Surrogate-model predictions

[ML-r2SCAN+rVV10] film of I-42m V3S(110) on P213 RhSi(100): W_sep = 2.91 J/m²
[ML-r2SCAN+rVV10] film of Pm-3m Sc3InN(100) on P42/mnm CoGa3(001): W_sep = 2.87 J/m²
[ML-r2SCAN+rVV10] film of Pnma Nb2C(201) on R-3m Y2C(0001): W_sep = 2.76 J/m²
[ML-r2SCAN+rVV10] film of Fd-3m LaNi2(110) on R-3 Mo3Te4(01-12): W_sep = 1.82 J/m²
[ML-r2SCAN+rVV10] Fm-3m Pt(111) on Fm-3m LaSe(100): W_sep = 3.07 J/m²
[ML-r2SCAN+rVV10] Sr(111)–C54-type TiSi2(001) interface (remark: this method has passed no lab check, and failed one on pairs that react): W_sep = 1.55 J/m²
[ML-r2SCAN+rVV10] film of R3m BaTiO3(11-20) on Pm-3m BaZrO3(110): W_sep = 2.87 J/m²
[ML-r2SCAN+rVV10] P63/mmc NiAs(10-10) on Fm-3m NaI(110) (remark: this method failed a lab check: work of separation): W_sep = 0.27 J/m²
[ML-r2SCAN+rVV10] film of P21/c Ba3P14(010) on R-3m MgCN2(01-12): W_sep = 0.37 J/m²
[ML-r2SCAN+rVV10] P-6m2 WC(10-10) on P63/m Si3N4(10-10) (remark: this method failed a lab check: work of separation): W_sep = 2.59 J/m²
[ML-r2SCAN+rVV10] film of I41md NbP(101) on Cmcm Ta3N5(001) (remark: this method failed a lab check: work of separation): W_sep = 2.14 J/m²
[ML-r2SCAN+rVV10] film of Pnma Co2Si(001) on Pmn21 Te2SO7(110) (remark: this method failed a lab check: work of separation): W_sep = 1.4 J/m²
[ML-r2SCAN+rVV10] film of I-43m Pd16S7(110) on Pm-3m Cu3Au(110): W_sep = 3.03 J/m²
[ML-r2SCAN+rVV10] P63/mcm Zr5Al3C(10-11) on P63/mcm Hf5Ge3(10-11): W_sep = 3.92 J/m²
[ML-r2SCAN+rVV10] film of Pm-3m Pd3Sn(110) on P4/nmm PrOI(001) (remark: this method failed a lab check: work of separation): W_sep = 0.62 J/m²
[ML-r2SCAN+rVV10] film of Fm-3m ThGe(100) on P63/mmc MoTe2(0001) (remark: this method failed a lab check: work of separation): W_sep = 0.67 J/m²
[ML-r2SCAN+rVV10] film of Pm-3n Nb3Pt(110) on P63/mmc Zn(0001): W_sep = 3.37 J/m²
[ML-r2SCAN+rVV10] film of P63/mmc Ti3Al(0001) on Pm-3m MgPd(111): W_sep = 3.38 J/m²
[ML-r2SCAN+rVV10] film of C2/m Al2O3(100) on P-4m2 InGaSb2(001) [zincblende (100)]: W_sep = 0.36 J/m²
[ML-r2SCAN+rVV10] film of Fm-3m CaF2(111) on P-3m1 BaMg2As2(0001): W_sep = 0.54 J/m²
[ML-r2SCAN+rVV10] Hf(0001)–TiSi(210) interface (remark: this method has passed no lab check, and failed one on pairs that react): W_sep = 3.5 J/m²
[ML-r2SCAN+rVV10] La(111)–Zr-terminated ZrB2(0001) interface (remark: this method has passed no lab check, and failed one on pairs that react): W_sep = 2.65 J/m²
[ML-r2SCAN+rVV10] film of Pnma Fe3C(010) on I4/mmm WSi2(110): W_sep = 4.31 J/m²
[ML-r2SCAN+rVV10] film of Pbam Bi2Al4O9(010) on P63/mmc LiNbO2(0001): W_sep = 0.75 J/m²
[ML-r2SCAN+rVV10] film of I4/mmm TiAl3(101) on Pnma SrV2O6(001) (remark: this method failed a lab check: work of separation): W_sep = 2.03 J/m²
[ML-r2SCAN+rVV10] film of Cmce CoGe2(110) on P42/mnm GeO2(110) (remark: this method failed a lab check: work of separation): W_sep = 1.4 J/m²
[ML-r2SCAN+rVV10] film of P21/m HfSe3(101) on Immm Na2PtO2(001): W_sep = 0.46 J/m²
[ML-r2SCAN+rVV10] Pb(001)–HfGeO4(112) interface (remark: this method failed a lab check: a work of adhesion's change between two substrates): W_sep = 0.93 J/m²
[ML-r2SCAN+rVV10] film of Pm-3m UO3(100) on Pm-3m ScF3(110): W_sep = 1.15 J/m²
[ML-r2SCAN+rVV10] AgMg(110)–OsB2(110) interface (remark: this method has passed no lab check, and failed one on pairs that react): W_sep = 2.72 J/m²
[ML-r2SCAN+rVV10] P63/mmc Tm(10-11) on P213 RhSi(100): W_sep = 3.73 J/m²
[ML-r2SCAN+rVV10] Au(001)–ZrN(110) interface (remark: this method has passed no lab check, and failed one on pairs that react): W_sep = 2.74 J/m²